Estimated by a model fitted to DFT

periclase (MgO), complex formed by Cu at an interstitial site and H at an interstitial site by ML-estimated HSE06 (remark: shallow levels aren't counted) -> (0/-2) CTL below the CBM 0.15 eV
rutile TiO$_{2}$, complex formed by substitutional Mn on the Ti site and substitutional S on the O site by estimated HSE06 (remark: shallow levels aren't counted) -> (+4/+2) CTL above the VBM 1.29 eV